Machine-learning estimates for materials that may not exist (not simulated directly)

Calculations on Tm2MgNiO6 (P2_1/c, monoclinic) with ML-r²SCAN yield a crystallographic density D_x of 8.3 g cm⁻³.

With ML-r2SCAN+rVV10, we obtain for Sr3Zn2Sb4 (C2/m, monoclinic) an elastic anisotropy (universal index) of 0.5.